1. CoAuSb₆ (C2/m): ML-DFT (r2SCAN) ω_p 2.95 eV
2. crystalline NbMgC₂/ZrO₂ gate stack: ML-DFT (r2SCAN) (remark: a learned potential made the glass) unrelaxed W_sep 3.30 J/m2
3. K₂ZrTe₃O₁₂ (R3̄m): ML-hybrid DFT (HSE06) predicted E_gap 3.71 eV
4. SrHfO₃/LaScO₃ heterojunction on PrScO₃(001): an ML model of a dielectric-dependent hybrid+SOC (remark: this method failed a lab check) conduction band discontinuity ΔE_c (positive if higher in LaScO₃) 0.32 eV
5. CdHfGeO5 (Cc): ML-HSE06, on the structure from r2SCAN HSE06 electronic dielectric constant 3.69
6. glassy Al₀.₄₃Ge₀.₃₇Pb₀.₁₂Ba₀.₀₈O₁.₅₈₅: ML-r2SCAN+rVV10 (remark: a learned potential made the glass) modulus of elasticity in tension 70 GPa
7. Mg₅O₄(O₂) (C2/m), (301̄)-oriented surface: ML-DFT (r2SCAN) ionisation energy 5.21 eV
8. glassy Ti₀.₆Hf₀.₃₅Y₀.₀₅O₁.₉₇₅: ML-r2SCAN+rVV10 (remark: a learned potential made the glass) mass density 6.07 g cm⁻³
9. Sc₂Cu₂SiP (P3₁21): ML-DFT (r2SCAN) K_0 120 GPa
10. Sc4SiPTe2 (R-3m): ML-DFT (r2SCAN) shear modulus μ 51 GPa
11. SrMg3SiN4 (I41/a), Al on Si's site, in the growth that favours it most: ML-r2SCAN with HSE06 band edges (remark: further charges may be stable) defect formation energy at mid-gap 0.10 eV
12. Sr₃Mn₂VO₉ (P3̄m1): ML-r2SCAN+U (remark: without LO-TO splitting) maximum zone-center phonon frequency (no LO-TO splitting) 777 1/cm